Neural-network predictions for materials that may not exist (not calculations)

[ML-r2SCAN+rVV10 with HSE06 band edges] Rh(110) contact on Hg₂Mo₂O₇(010) (Cmc2₁) (remark: this method failed a lab check): Schottky barrier Φn = 0.3 eV
[ML-r2SCAN+rVV10 with HSE06 band edges] VNi₃(112) contact on BaB₂Se₆(001) (remark: this method failed a lab check): Schottky barrier Φn = 1.3 eV